These calculated values have been blurred a little, so none is exact.

As for Ta on Zr's site next to Y on Zr's site in monoclinic ZrO2 (P21/c), the lowest energy found relative to the nearest pair (charge 0, 4.56 Å apart) with approximate DFT-r2SCAN comes out at about 0.03 eV.
As for the boron dopant replacing silicon at site 2 of atomic plane 3 (coordinated by 4 Si) at the interface between silicon and amorphous Ti0.50Si0.50, sample 10, the shift of the electron barrier with approximate r²SCAN (VASP, relaxed, k points: 4) comes out at 0.61 eV.
Note that the approximate r²SCAN with HSE06 band edges hole barrier for the ZnO(0001)–Pt3Te4 interface (remark: this method failed its lab check) is 3.24 eV.
Applied to monolayer BiITe stacked on monolayer BiI3, approximate r²SCAN+rVV10 with HSE06 band edges gives the electron barrier from the lower sheet into the upper as 0.1 eV.
Modelling PtSeTe on Mo0.25W0.75Te2 with approximate r²SCAN+rVV10 with HSE06 band edges, one finds that the electron barrier from the lower sheet into the upper is -0.34 eV.
Our approximate DFT-HSE06 estimate of the energy relative to the main interface site (in place of P, in the second atomic layer of InP) for Se in place of As or P at the interface of In0.5Al0.5As on InP(001) (1.43×10¹⁴ per cm²) is about 0.0 eV.
Method: approximate DFT-HSE06; property: segregation energy (from the interior of InP); structure: substitutional Ga on the Al or In site at the In0.5Al0.5As/InP(001) heterointerface (1.43×10¹⁴ per cm²); value: 0.0 eV.
With exchange and correlation described by approximate r²SCAN+rVV10, the work of separation for cubic HfO2(110) grown on SiO2(100) [I-42d] is about 2.57 J/m².
Estimated binding energy (positive if they attract) (Al_Zr(0) + Y_Zr(0) → Al_Zr–Y_Zr(0)) for the (Y(Zr)–Al(Zr)) defect complex in ordered Hf0.5Zr0.5O2 (Pc, No. 7, an ordered alloy) (approximate PBE0): about 1.0 eV.
Approximate r²SCAN+rVV10 puts the unrelaxed work of separation for 1L-MoSi2N4 on a Ta2Se electrode at about 0.27 J/m².
With the approximate DFT-HSE06 functional, the metastable transition level above valence band (+1/0) for N(O) in InGaZnO4 (P2/m, No. 10, an ordered alloy) works out to 0.40 eV.
